* β-Al1.25In0.25Ga0.5O3/β-Al0.25Ga1.75O3 on β-AlGaO3(010): an ML model of a dielectric-dependent hybrid + spin-orbit coupling (remark: this method failed a lab check) hole barrier from the first layer into the second -0.16 eV
* β-AlInxGa1−xO3 (x = 0.25)/β-(InxGa1−x)2O3 (x = 0.125) heterojunction, strained to β-Al0.5Ga1.5O3 (−201): an ML model of a dielectric-dependent hybrid + spin-orbit coupling (remark: this method failed a lab check) hole barrier from the first layer into the second -0.20 eV